At the ML-DFT-r2SCAN level, Cs and Au on each other's sites in Fr2Cs3K2Ga9Au4 [P-1] (charge: 0) shows a formation energy of a close antisite pair of 1.80 eV.

According to ML-DFT-r2SCAN, the C–N exchange defect in monoclinic Al5B3C3N12 [C2/c, #15] (charge: 0) has a formation energy of a close antisite pair of 1.64 eV.

According to ML-DFT-r2SCAN, the Gd–Y exchange defect in monoclinic Gd11Y5O24 (gadolinium yttrium oxide) [C2, #5] (charge: 0) has a formation energy of a close antisite pair of -0.05 eV.

At the ML-DFT-r2SCAN level, the Hf–Zr exchange defect in hexagonal Zr3Hf3C5 (zirconium hafnium carbide) [P6_3/mmc, #194] (charge: 0) shows a formation energy of a close antisite pair of 0.07 eV.

At the ML-DFT-r2SCAN level, the Au–Ru exchange defect in tetragonal intermetallic Sc4Ru3Au [P4/mmm, #123] (charge: 0) shows a formation energy of a close antisite pair of -0.05 eV.

At the ML-DFT-r2SCAN level, Zn and Cu on each other's sites in TiCu4Zn8 [I4/mmm] (charge: 0) shows a formation energy of a close antisite pair of 0.11 eV.

At the ML-r2SCAN+rVV10 level, the Bi–In exchange defect in monoclinic intermetallic In7GaBi2 [C2/c, #15] (charge: 0) shows a formation energy of a close antisite pair of 0.10 eV.

According to ML-DFT-r2SCAN, the Zr–Te exchange defect in triclinic Zr2TeO6 [P-1, #2] (charge: 0) has a formation energy of a close antisite pair of 1.20 eV.

At the ML-r2SCAN+U level, the Ba–Co exchange defect in rhombohedral Ba2CoAs6O12 [R-3, #148] (charge: 0) shows a formation energy of a close antisite pair of 2.52 eV.

At the ML-r2SCAN+rVV10 level, the Th–Sb exchange defect in rhombohedral Th3BiSb3 (thorium bismuth antimonide) [R3c, #161] (charge: 0) shows a formation energy of a close antisite pair of 4.00 eV.

At the ML-DFT-r2SCAN level, the Be–Ag exchange defect in tetragonal Ag2BeSnS4 (silver beryllium tin sulfide) [I-42m, #121] (charge: 0) shows a formation energy of a close antisite pair of 0.41 eV.

According to ML-DFT-r2SCAN, the Al–Cu exchange defect in rhombohedral CuAlO2 (copper(I) aluminate) [R-3m, #166] (charge: 0) has a formation energy of a close antisite pair of 5.37 eV.